Surrogate-model predictions for possibly hypothetical materials (not first-principles results):

At the ML-r2SCAN level, a (11-2)-oriented PdNi2Y8 surface (space group C2/m, no. 12) shows a surface formation energy of 1.1 J/m2.
According to ML-r2SCAN, a (10-14)-oriented Au7Al9Zr2Y6 surface (space group R3, no. 146) has a surface formation energy of 1.5 J/m2.
At the ML-r2SCAN level, a (010)-oriented Sn21Re7Nb2O10 surface (space group Pmm2, no. 25) shows a surface formation energy of 0.7 J/m2.
At the ML-r2SCAN level, a (0001)-oriented SnZrO3 surface (space group R3m, no. 160) shows a surface formation energy of 0.6 J/m2.